At the ML-DFT-r2SCAN level, the (101̄) face of monoclinic K₂InCr₂HfS₈ in C2/m shows an adsorption energy of Cl by r2SCAN of -0.35 eV.

At the ML-r2SCAN+rVV10 level, AcLaBrNO in I-4m2 shows a bulk modulus of 66 GPa.